Machine-learning estimates, not calculations

Compound  Functional  W_sep [J/m^2]
hexagonal Ti2AlN(0001) on top of cubic Ti3AlN(100)  ML-predicted r²SCAN+rVV10  3.8